YScO3/YGaO3 heterostructure grown on La0.5Y0.5ScO3(001)
functional: an ML model of a dielectric-dependent hybrid+SOC
remark: this method failed a lab check
valence band discontinuity ΔEv (positive if higher in YScO3): 0.05 eV

YScO3/Sr0.5Pb0.5Zr0.25Ti0.75O3 heterostructure grown on PrScO3(001)
functional: an ML model of a dielectric-dependent hybrid+SOC
remark: this method failed a lab check
valence band discontinuity ΔEv (positive if higher in YScO3): -0.80 eV

BaTi0.75Sn0.25O3/Bi0.5La0.5YO3 heterostructure grown on BaHf0.25Sn0.75O3(001)
functional: an ML model of a dielectric-dependent hybrid+SOC
remark: this method failed a lab check
valence band discontinuity ΔEv (positive if higher in BaSn0.25Ti0.75O3): -0.95 eV

β-In0.25Al0.75GaO3/β-Ga0.5Al1.5O3 heterostructure grown on β-Al0.25In0.25Ga1.5O3(010)
functional: an ML model of a dielectric-dependent hybrid+SOC
remark: this method failed a lab check
valence band discontinuity ΔEv (positive if higher in β-Al0.75In0.25GaO3): 0.15 eV

β-In0.25Al0.75GaO3/β-Al1.25In0.25Ga0.5O3 heterostructure grown on β-Al1.5Ga0.5O3(−201)
functional: an ML model of a dielectric-dependent hybrid+SOC
remark: this method failed a lab check
valence band discontinuity ΔEv (positive if higher in β-Al0.75In0.25GaO3): 0.17 eV

β-Ga1.75In0.25O3/β-Al0.25In0.25Ga1.5O3 heterostructure grown on β-Al1.5In0.25Ga0.25O3(001)
functional: an ML model of a dielectric-dependent hybrid+SOC
remark: this method failed a lab check
valence band discontinuity ΔEv (positive if higher in β-In0.25Ga1.75O3): -0.01 eV

LaScO3/SrZr0.25Sn0.75O3 on PrScO3(001)
functional: an ML model of a dielectric-dependent hybrid+SOC
remark: this method failed a lab check
valence band discontinuity ΔEv (positive if higher in LaScO3): 0.63 eV

Sr0.5Pb0.5Zr0.75Ti0.25O3/KTaO3 heterostructure grown on Ba0.5Sr0.5ZrO3(001)
functional: an ML model of a dielectric-dependent hybrid+SOC
remark: this method failed a lab check
valence band discontinuity ΔEv (positive if higher in Sr0.5Pb0.5Zr0.75Ti0.25O3): 0.61 eV

Na0.5K0.5NbO3/AgNbO3 heterostructure grown on Sr0.5Pb0.5TiO3(001)
functional: an ML model of a dielectric-dependent hybrid+SOC
remark: this method failed a lab check
valence band discontinuity ΔEv (positive if higher in K0.5Na0.5NbO3): -0.82 eV

BaGe0.5Ti0.5O3/SrTiO3 heterostructure grown on KTa0.5Nb0.5O3(001)
functional: an ML model of a dielectric-dependent hybrid+SOC
remark: this method failed a lab check
valence band discontinuity ΔEv (positive if higher in BaTi0.5Ge0.5O3): -0.15 eV

Bi0.5La0.5ScO3/Sr0.5Ba0.5TiO3 heterostructure grown on KTa0.75Nb0.25O3(001)
functional: an ML model of a dielectric-dependent hybrid+SOC
remark: this method failed a lab check
valence band discontinuity ΔEv (positive if higher in La0.5Bi0.5ScO3): 0.62 eV

β-Ga0.75Al1.25O3/β-Al0.25In0.25Ga1.5O3 heterostructure grown on β-In0.25Ga1.75O3(010)
functional: an ML model of a dielectric-dependent hybrid+SOC
remark: this method failed a lab check
valence band discontinuity ΔEv (positive if higher in β-Al1.25Ga0.75O3): -0.06 eV

β-AlGaO3/β-In0.25Al0.75GaO3 heterostructure grown on β-AlIn0.5Ga0.5O3(−201)
functional: an ML model of a dielectric-dependent hybrid+SOC
remark: this method failed a lab check
valence band discontinuity ΔEv (positive if higher in β-AlGaO3): -0.18 eV

Ba0.5Ca0.5Sn0.5Ti0.5O3/PbTiO3 on PrScO3(001)
functional: an ML model of a dielectric-dependent hybrid+SOC
remark: this method failed a lab check
valence band discontinuity ΔEv (positive if higher in Ba0.5Ca0.5Sn0.5Ti0.5O3): -1.48 eV

NaTaO3/Y0.5La0.5ScO3 heterostructure grown on KNbO3(001)
functional: an ML model of a dielectric-dependent hybrid+SOC
remark: this method failed a lab check
valence band discontinuity ΔEv (positive if higher in NaTaO3): -0.08 eV

SrSnO3/YScO3 heterostructure grown on SrTiO3(001)
functional: an ML model of a dielectric-dependent hybrid+SOC
remark: this method failed a lab check
valence band discontinuity ΔEv (positive if higher in SrSnO3): -0.87 eV